Crystal; Symmetry; Method; Result
Zn2GaSnRh4; P4mm; ML-r2SCAN meta-GGA; states at the Fermi level 0.180 per eV per atom
Ba2PaPuO6; P2_1/c; ML-r2SCAN+U; hole density of states mass 12.3 m_e
Ba2ZnGa5; Cmcm; ML-r2SCAN meta-GGA; least unscreened plasma energy over polarisations 2.00 eV
Ca12Si10RuRh; R-3m; ML-r2SCAN meta-GGA; mean interband ε2 from 800 to 2500 nm 18.5